Estimates, from a fitted model

ML-estimated Debye temperature θ_D [K]:
Mo4Ga19.87S1.13 = 285
ScGeTe3 (space group R-3, rhombohedral) = 190
TmAl4CoGe2 = 416
As12Dy0.01Ni4Sm0.99 = 345
GdKS4 = 268
Lu2Se3 = 216
CaNi2Sb2 = 255
MnCo6 = 453